# Learned estimates of DFT results for possibly hypothetical materials (not calculations)

According to ML-DD-RSH-CAM, F_O in CaSi(BO3)2 (R-3, No. 148) (remark: further charges may be stable) has a trap level E_t − E_v (0/1-) of 7.85 eV. At the ML-r²SCAN+rVV10 level, the NiAl(110)/Mo2N(001) (anti-anatase type) interface (remark: this method failed a lab check) shows a work of separation of 3.04 J/m2.